These notes report only estimates from a machine-learned model of what the named methods would give, not calculations or measurements. Some random noise has been added.

For Rh(111) on Hf-ended orthorhombic perovskite-type SrHfO3(101) with 9.0 atoms of S per square nanometre between them (remark: this method failed a lab check: a work of adhesion's change between two substrates), ML-r2SCAN+rVV10 gives the relaxed separation energy per unit area as 0.62 J/m2.
The value we adopt for the ML-r2SCAN film-substrate work of separation (including relaxation, with the impurity remaining on the surface where it is more stable) of CuZn(110)/A-type sesquioxide-type La2O3(0001) with 6.4 Si atoms per square nanometre between film and substrate (remark: not checked against measurements) is about 1.1 J/m².
For reference, the ML-r2SCAN+rVV10 impurity-modified work of separation for Bi(0001) in contact with LaB6(111) (calcium hexaboride structure) across an interface containing 6.7e14 atoms/cm² of F (remark: this method has passed no lab check, and failed one on pairs that react) is 0.4 J/m².
For the interface between Al(001) and Al-ended AlB2(0001) (aluminium diboride structure) containing Mn at a dose of 8.6e14 cm^-2 (remark: not checked against measurements), the relaxed separation work (lower of the values for leaving the impurity on the film or on the substrate) at the ML-r2SCAN level of theory is 3.43 J/m2.
The relaxed work of separation that ML-r2SCAN+rVV10 assigns to the interface between Nb(110) and wurtzite-type GaN(10-10) containing C at a coverage of 0.61 ML (remark: this method failed its lab check) is about 2.3 J/m2.
We report the ML-r2SCAN+rVV10 work of separation (relaxed, with the impurity staying on whichever surface gives the lower energy) for CuPd(110) in contact with rutile-type GeO2(110) across an interface containing S at a dose of 1.9e14 cm^-2 (remark: this method failed a lab check: a work of adhesion's change between two substrates) as about 1.0 J/m2.
Note on the RuAl(110)/IrO2(110) (rutile structure) interface with Cl at an areal density of 13.3 nm^-2 (remark: this method has passed no lab check, and failed one on pairs that react): relaxed adhesion energy (work per area to split the interface, minimized over which surface keeps the impurity) with ML-r2SCAN+rVV10 is 1.9 J/m².
We report the ML-r2SCAN+rVV10 work of separation (relaxed separated slabs minus the joined interface, per unit area, with the impurity on its preferred side) for the Cu(001)/rutile-type MgF2(110) junction incorporating Zr impurities at 7.6e14 cm⁻² (remark: this method failed a lab check: a work of adhesion's change between two substrates) as 1.1 J/m².
Based on ML-r2SCAN, the relaxed separation energy per unit area for an overlayer of Tl(0001) on Al-ended aluminium diboride-type AlB2(0001) with C at 2.9 atoms per nm² at the buried interface (remark: not checked against measurements) is estimated at 0.9 J/m².
With exchange and correlation described by ML-r2SCAN, the relaxed separation work for an overlayer of Ag(111) on paratellurite-type TeO2(101) with 7.0 atoms/nm² of P at the buried interface (remark: not checked against measurements) is 0.30 J/m².
